Estimated by a model fitted to DFT

beta-Ga2O3 (C2/m), interstitial C next to interstitial K
functional: ML-HSE06
neutral complex dissociation energy: 0.4 eV

α-Al2O3 (R-3c), Fe on Al's site next to Te on O's site
functional: ML-estimated HSE06
complex binding energy with E_F at the valence band's top: -0.32 eV

c-Si, Pt on Si's site next to interstitial Ni
functional: surrogate HSE06
binding energy for all-neutral constituents: 0.53 eV

bixbyite In2O3, extra, interstitial Co atom next to interstitial H
functional: estimated HSE06
binding energy (positive if they attract) (Fermi level at the conduction band's bottom): -0.18 eV